Neural-network predictions for materials that may not exist (not simulated directly).

With ML-r2SCAN, we obtain for rhombohedral Rh-Mg compound Rh2Mg5 in R-3m, rhombohedral an imaginary dielectric function ε2(633 nm) of 14.
With ML-HSE06, we obtain for orthorhombic dicalcium stannate (Ca2SnO4) in Pmc2_1, orthorhombic a n_max − n_min of 0.04.
Calculations on rhombohedral K2O12Te3V in R-3m, rhombohedral with ML-r2SCAN yield a r2SCAN gap without SOC of 0.9 eV.
Calculations on tetragonal MgHgSn2As4 (magnesium mercury tin arsenide) in I-4, tetragonal with ML-r²SCAN+rVV10 yield a vibrational free energy F_vib at T = 100 K of 21 meV/atom.
Calculations on triclinic As2Cu6MgO12 in P-1, triclinic with ML-r²SCAN+U yield a V/N of 11 A^3/atom.
Calculations on orthorhombic B4IrMo2Ni in Pnma, orthorhombic with ML-r2SCAN yield a lowest plasmon energy of 24 eV.
Calculations on tetragonal Sr-Zr-Zn compound SrZr2Zn3 in P4/mmm, tetragonal with ML-r2SCAN yield a largest principal value of ωp of 3.3 eV.
Calculations on orthorhombic RbScF4 (rubidium scandium fluoride) in Cmcm, orthorhombic with ML-r2SCAN yield a sub-gap reflectivity R of 0.034.